These calculated values have been blurred a little, so none is exact

crystal; system; theory; result
β-Si3N4; Hf in place of one Si atom beside Ge in place of one Si atom; approximate HSE06; binding energy for all-neutral constituents -0.47 eV
bixbyite Sc2O3; substitutional fluorine on the oxygen sublattice next to nitrogen on the oxygen site; approximate HSE06; +3/+2 ionization level above the VBM 1.78 eV